Machine-learning estimates, not calculations

{"compound": "rhodium(110) [Fm-3m] deposited on iron diphosphide (001) [Pnnm]", "method": "estimated r2SCAN+rVV10", "remark": "this method failed a lab check: work of separation", "separation work [J/m^2]": 4.19}
{"compound": "cerium(111)/magnesium gallate (001) interface", "method": "estimated r2SCAN+rVV10", "remark": "this method failed a lab check: a work of adhesion's change between two substrates", "ideal work of separation (W_sep) [J/m^2]": 1.56}
{"compound": "TbHg(110) [Pm-3m] deposited on HgCdTe2(100) [P-4m2] [zincblende (110)]", "method": "estimated r2SCAN+rVV10", "remark": "this method failed a lab check: work of separation", "separation work [J/m^2]": 1.56}
{"compound": "Pnma ZrGe(001) on Fd-3m La2Hf2O7(110)", "method": "estimated r2SCAN+rVV10", "remark": "this method failed a lab check: work of separation", "separation work [J/m^2]": 1.17}
{"compound": "AgMg(110)/C-terminated Ti3AlC(001) interface", "method": "estimated r2SCAN+rVV10", "remark": "this method has passed no lab check, and failed one on pairs that react", "ideal work of separation (W_sep) [J/m^2]": 2.02}
{"compound": "niobium monoxide (100) [Pm-3m] deposited on tin dioxide (100) [P42/mnm]", "method": "estimated r2SCAN+rVV10", "remark": "this method failed a lab check: work of separation", "separation work [J/m^2]": 3.68}
{"compound": "Pd5B2(201) [C2/c] deposited on YAg(111) [Pm-3m]", "method": "estimated r2SCAN+rVV10", "separation work [J/m^2]": 3.53}
{"compound": "LaMg3(100) [Fm-3m] deposited on Cr5B3(001) [I4/mcm]", "method": "estimated r2SCAN+rVV10", "separation work [J/m^2]": 3.01}
{"compound": "Pm-3m SrMg(110) on C2/c Ba2ZnO3(001)", "method": "estimated r2SCAN+rVV10", "remark": "this method failed a lab check: work of separation", "separation work [J/m^2]": 0.84}
{"compound": "Ti5Te4(110) [I4/m] deposited on lanthanum tristannide (110) [Pm-3m]", "method": "estimated r2SCAN+rVV10", "separation work [J/m^2]": 0.77}
{"compound": "copper zinc germanium sulfide (001) [I-42m] deposited on lanthanum disilicate (011) [P21/c]", "method": "estimated r2SCAN+rVV10", "separation work [J/m^2]": 0.89}
{"compound": "titanium aluminide (101)/titanium monoboride (101) interface", "method": "estimated r2SCAN+rVV10", "remark": "this method has passed no lab check, and failed one on pairs that react", "ideal work of separation (W_sep) [J/m^2]": 3.71}
{"compound": "Fm-3m Rh(111) on Pm-3m PrB6(111)", "method": "estimated r2SCAN+rVV10", "separation work [J/m^2]": 3.39}
{"compound": "titanium(0001)/zinc blende-type boron nitride (110) interface", "method": "estimated r2SCAN+rVV10", "remark": "this method failed its lab check", "ideal work of separation (W_sep) [J/m^2]": 3.65}
{"compound": "P-3m1 Ta2C(0001) on P63/mmc Ti(0001)", "method": "estimated r2SCAN+rVV10", "separation work [J/m^2]": 5.09}
{"compound": "germanium telluride (110) [Fm-3m] deposited on scandium fluoride (100) [Pm-3m]", "method": "estimated r2SCAN+rVV10", "separation work [J/m^2]": 0.34}
{"compound": "Pm-3m LaZn(110) on Pm-3n Nb3Ge(110)", "method": "estimated r2SCAN+rVV10", "separation work [J/m^2]": 3.08}
{"compound": "actinium(110) [Fm-3m] deposited on thorium disulfide (011) [Pnma]", "method": "estimated r2SCAN+rVV10", "remark": "this method failed a lab check: work of separation", "separation work [J/m^2]": 1.73}
{"compound": "iridium(111)/platinum silicide (111) interface", "method": "estimated r2SCAN+rVV10", "remark": "this method has passed no lab check, and failed one on pairs that react", "ideal work of separation (W_sep) [J/m^2]": 3.63}
{"compound": "chromia(01-12) [R-3c] deposited on gadolinium aluminate (100) [Pnma]", "method": "estimated r2SCAN+rVV10", "separation work [J/m^2]": 1.75}
{"compound": "Pm-3m BaMoO3(111) on Fm-3m Na2O(111)", "method": "estimated r2SCAN+rVV10", "remark": "this method failed a lab check: work of separation", "separation work [J/m^2]": 0.76}
{"compound": "NbRu(101) [P4/mmm] deposited on diyttrium carbide (0001) [R-3m]", "method": "estimated r2SCAN+rVV10", "separation work [J/m^2]": 3}
{"compound": "P63/mmc Mg(0001) on Pna21 ZnCl2(100)", "method": "estimated r2SCAN+rVV10", "remark": "this method failed a lab check: work of separation", "separation work [J/m^2]": 0.67}
{"compound": "ruthenium(10-10) [P63/mmc] deposited on tantalum phosphide (101) [I41md]", "method": "estimated r2SCAN+rVV10", "separation work [J/m^2]": 4.58}